Properties predicted by machine learning for real and hypothetical materials (not calculations)

La2PdCu3Sn4 [P-4m2]
functional: ML-r2SCAN
bulk over shear modulus: 2.81

cubic Sc$_3$Zn$_3$N [Fd$\bar{3}$m]
functional: ML-r2SCAN
bulk over shear modulus: 1.34

orthorhombic HfTaRe [Imma]
functional: ML-r2SCAN
bulk over shear modulus: 2.41

monoclinic AuV$_5$O$_{12}$ [Cm]
functional: ML-r²SCAN+U
bulk over shear modulus: 2.40

orthorhombic YNbIr$_2$Sb$_2$ [Pmn2$_1$]
functional: ML-r2SCAN
bulk over shear modulus: 2.15

orthorhombic YNiTi [Pnma]
functional: ML-r2SCAN
bulk over shear modulus: 2.63

triclinic BaSrTa$_2$P$_4$O$_{16}$ [P$\bar{1}$]
functional: ML-r²SCAN+U
bulk over shear modulus: 1.70

orthorhombic Lu$_5$Ni$_2$In$_4$ [Pbam]
functional: ML-r2SCAN
bulk over shear modulus: 1.75

Ca2Ga2Co12Si3As11 [Pmm2]
functional: ML-r2SCAN
bulk over shear modulus: 1.64

hexagonal SrSc$_2$Ag [P6$_3$mc]
functional: ML-r2SCAN
bulk over shear modulus: 2.35

tetragonal Y$_5$SiBi$_4$ [I4/m]
functional: ML-r²SCAN+rVV10
bulk over shear modulus: 1.99

orthorhombic PdAu$_4$Al$_2$ [Cmmm]
functional: ML-r2SCAN
bulk over shear modulus: 3.97